Output of a DFT surrogate.

ML-r²SCAN run on In₆Sn₂Pd intermetallic (No. 139) finished: elastic modulus c11 = 69 GPa